| Crystal | Symmetry | Case | Theory | Remark | Result |
|---|---|---|---|---|---|
| BeTe (001) contacted by V₃Pd | - | - | ML-r2SCAN | - | interface energy 1.12 J/m² |
| Ge1 Mn2 Pd3 Pt1 | Pm3̄m | - | ML-PBEsol | - | estimated band gap 0.00 eV |
| Al1 P1 Si2 | R3m | point defect V_{P} | ML-HSE06 | further charges may be stable | transition level above valence band (+1/0) 0.81 eV |
| HfSiO₄/Mo₃Ca interface | - | - | ML-r2SCAN | a learned potential made the glass | unrelaxed work of separation 2.14 J/m² |
| orthoenstatite MgSiO₃(021) surface | - | - | ML-r2SCAN | - | ionization potential 7.17 eV |
| interface of β-(AlₓIn₁₋ₓ)₂O₃ (x = 0.75) with β-(AlₓGa₁₋ₓ)₂O₃ (x = 0.375) on β-Al₀.₅In₀.₂₅Ga₁.₂₅O₃(2̄01) | - | - | an ML model of a dielectric-dependent hybrid + SOC | this method failed a lab check | electron barrier from the first layer into the second -0.46 eV |
| C1 Te5 Zr4 | C2/m | - | ML-HSE06 | - | estimated band gap 0.00 eV |
| a-Si₃₀.₃Ta₄Al₁.₈O₄₅.₄N₁₈.₅ | - | - | ML-r2SCAN | a learned potential made the glass | formation energy -2.27 eV/atom |
| RuSeS | Fdd2 | - | ML-HSE06 | - | estimated band gap 1.47 eV |
| Bi1 Cu2 P2 Sb1 Ti7 | R3m | - | ML-r2SCAN | - | formation energy -0.65 eV per atom |
| PrTh3Zn8Si4 | F-43m | - | ML-r2SCAN | - | bulk modulus 91 GPa |
| Sm3DyHo4 | Pmn21 | (110) surface | ML-r2SCAN | - | surface energy 1.04 J/m² |